Surrogate-model predictions

Crystal	Space group	System	Functional	E_bind (positive = bound) for (In_Hf–Re_Hf)′′′′′ formed from In_Hf′ + Re_Hf′′′′ [eV]
HfO2	Pca21	In on Hf's site next to Re on Hf's site	estimated DFT-HSE06	-0.4